crystal	symmetry	case	method	result
Au6GeIn	Pbam, No. 55	-	ML-r²SCAN	−Re(ε)/Im(ε) at a wavelength of 633 nm 0.88
Fe6ScZr5	Immm, No. 71	-	ML-r²SCAN	ε2^inter(1.25 eV) 26.0
SrMn(SeO4)2	I-4m2	at 300 K	ML-r²SCAN+U	four-phonon percentage of the total scattering rate of heat-carrying phonons 27.3
AuB2Pd13Y	R-3m, No. 166	-	ML-r²SCAN	average sound velocity 2.30 km/s